Formula & Method & Remark & Ideal work of separation (W$_{sep}$) [J m-2] \\
\hline
Rh(111) on Ni2Si(210) (Co2Si structure) & ML-r2SCAN+rVV10 & this method failed a lab check & 4.50 \\
Ru(0001)/ZrSi$_2$(001) interface & ML-r2SCAN+rVV10 & this method failed a lab check & 4.46 \\